Machine-learning estimates, not calculations

According to ML-predicted r2SCAN, F-site S with an adjacent F vacancy carrying total charge +2 in CaF2 (Fm-3m) (fluorite-type) has an activation energy for migration of 1.56 eV.
According to ML-predicted r2SCAN, W_Ni–V_Ni pair in NiSi (orthorhombic) has a long-range migration barrier of 2.5 eV.
According to ML-estimated HSE06, interstitial Ti atoms in the +2 charge state in WSe2 (P63/mmc) (bulk 2H) has a migration enthalpy of 1.49 eV.
At the estimated r2SCAN level, Be on the Hf site paired with a Hf vacancy in charge state -6 in HfO2 (P21/c) (monoclinic) shows a migration energy of 1.88 eV.
At the ML-predicted r2SCAN level, Zr on interstitial sites with charge +4 in garnet Y3Al5O12 shows an energy barrier for diffusion (excluding formation) of 1.67 eV.
According to ML-HSE06, migration of interstitial Sn in WS2 (P63/mmc) (bulk 2H, charge 0) has an activation energy for migration of 1.02 eV.
At the surrogate HSE06 level, Pt interstitial with charge +2 in In0.5Ga0.5As, with In and Ga in alternate (001) planes (the real alloy is mostly random) shows a kinetic barrier to long-range diffusion of 0.81 eV.
According to ML-r2SCAN, interstitially diffusing N in the -1 charge state in Y2O3 (Ia-3) (bixbyite) has an energy barrier for diffusion (excluding formation) of 1.55 eV.
At the estimated HSE06 level, vacancy-mediated Si diffusion in ZnSe (F-43m) (zinc-blende, on Zn's site, paired with a vacancy of Zn, charge -2) shows a migration enthalpy of 1.79 eV.
At the estimated r2SCAN level, the +2 state of S in interstitial configuration in BeO (P63mc) (wurtzite) shows a migration energy of 1.85 eV.
According to surrogate r2SCAN, Be(i), q = 0 in MoS2 (bulk 2H) has a hopping barrier for long-range diffusion of 1 eV.
According to ML-r2SCAN, the +3 state of interstitial Ga atoms in Si2N2O (orthorhombic) has a diffusion barrier of 0.73 eV.
According to ML-predicted HSE06, Hf migration by the interstitial mechanism in LiTaO3 (R3c) (rhombohedral, charge +2) has a kinetic barrier to long-range diffusion of 2 eV.
At the ML-estimated HSE06 level, the He interstitial carrying total charge +2 in SiC (P63mc) (4H) shows a migration barrier of 2.04 eV.
According to estimated HSE06, Ni_Al with a neighbouring V_Al in the -2 charge state in wurtzite AlN has a hopping barrier for long-range diffusion of 2.73 eV.
According to ML-r2SCAN, Ge_Zn with a neighbouring V_Zn with charge 0 in wurtzite ZnO has a rate-limiting migration barrier of 1.69 eV.
At the estimated HSE06 level, Sr interstitial with charge +2 in SnO2 (rutile) shows a migration barrier of 0.76 eV.
At the ML-estimated r2SCAN level, vacancy-mediated strontium diffusion in Sc2O3 (Ia-3) (bixbyite, on Sc's site, paired with a vacancy of Sc, charge -4) shows a migration barrier of 2.8 eV.
According to ML-r2SCAN, vacancy-mediated Pt_C (V_C partner) in rock-salt TiC has a migration enthalpy of 4.54 eV.
According to estimated r2SCAN, Zr_i, q = +2 in wurtzite GaN has a migration barrier of 1.9 eV.
At the ML-predicted r2SCAN level, O-site As with an adjacent O vacancy [+1] in monoclinic ZrO2 shows an activation energy for migration of 2.54 eV.
At the estimated r2SCAN level, migration of interstitial palladium in GeO2 (P42/mnm) (rutile, charge 0) shows a migration enthalpy of 0.39 eV.
At the ML-estimated HSE06 level, Mn(i)^+2 in GaP (F-43m) (zinc-blende) shows a migration barrier of 0.93 eV.
According to surrogate r2SCAN, the Nb_La–V_La complex in charge state -2 in La2O3 (hexagonal) has an energy barrier for diffusion (excluding formation) of 2.06 eV.
According to surrogate r2SCAN, interstitial Mn carrying total charge +3 in SnO (tetragonal) has a hopping barrier for long-range diffusion of 0.7 eV.
According to ML-estimated r2SCAN, Mn interstitial carrying total charge +3 in zinc-blende BAs has a migration barrier of 2.06 eV.
At the estimated HSE level, interstitial vanadium diffusion in Si₃N₄ (P6₃/m) (β-phase, net charge 0) shows a migration barrier of 0.65 eV.
At the ML-estimated r2SCAN level, Mo_i with charge +4 in zinc-blende ZnTe shows a diffusion barrier of 1.31 eV.
According to ML-predicted r2SCAN, the +1 state of Nb interstitial in SiO2 (α-quartz) has an activation energy for migration of 1.07 eV.
At the estimated r2SCAN level, the Be interstitial with charge +2 in GaSb (zinc-blende) shows a migration energy of 0.49 eV.
According to ML-predicted r2SCAN, the Si interstitial, q = -2 in Hf0.5Zr0.5O2 in hafnia's polar orthorhombic form, with Hf and Zr in alternate (001) planes has a kinetic barrier to long-range diffusion of 1.01 eV.
According to surrogate r2SCAN, substitutional Hf on the N sublattice diffusing with a N vacancy in TiN (Fm-3m) (rock-salt) has an energy barrier for diffusion (excluding formation) of 3.88 eV.